Estimates for ideal, clean interfaces

With ML-r2SCAN+rVV10, we obtain for Fd-3m LaRh2(110) on Fm-3m ZrB12(110) a work of separation of 4.11 J/m².
With ML-r2SCAN+rVV10, we obtain for Pm-3n V3Ge(100)/Fm-3m Pt(110) a work of separation of 5.64 J/m².
Calculations on P4_2/mnm MgF2(100)/P2_13 FeSi(110) with ML-r2SCAN+rVV10 yield a work of separation of 0.4 J/m².
Calculations on Imm2 Cu2SnTe3(010)/P4_2/mnm MgF2(110) with ML-r2SCAN+rVV10 (remark: this method failed a lab check: work of separation) yield a work of separation of 0.22 J/m².
Calculations on Pnma Pt2Ge3(100)/Fm-3m RbH(110) with ML-r2SCAN+rVV10 (remark: this method failed a lab check: work of separation) yield a work of separation of 1.28 J/m².
Calculations on P6_3/mmc Zr(10-10)/P-6m2 LiPd(10-10) with ML-r2SCAN+rVV10 yield a work of separation of 3.72 J/m².
With ML-r2SCAN+rVV10, we obtain for the Ce(111)–W-terminated W2B(001) (CuAl2 type) interface (remark: this method has passed no lab check, and failed one on pairs that react) a work of separation of 3.93 J/m².
With ML-r2SCAN+rVV10, we obtain for P6_3/m Si3N4(10-10)/Fm-3m SnTe(111) a work of separation of 1.19 J/m².
Calculations on Pt(111) on TiB(210) (FeB structure) with ML-r2SCAN+rVV10 (remark: this method has passed no lab check, and failed one on pairs that react) yield a work of separation of 5.37 J/m².
Calculations on P6_3/mmc Mg(10-10)/P6_322 SrTa4O11(10-12) with ML-r2SCAN+rVV10 (remark: this method failed a lab check: work of separation) yield a work of separation of 1.36 J/m².
Calculations on Fm-3m K2S(111)/R-3m CaCN2(01-12) with ML-r2SCAN+rVV10 yield a work of separation of 0.26 J/m².
Calculations on Fd-3m MgCu2(100)/I4_1/amd YVO4(110) with ML-r2SCAN+rVV10 (remark: this method failed a lab check: work of separation) yield a work of separation of 1.13 J/m².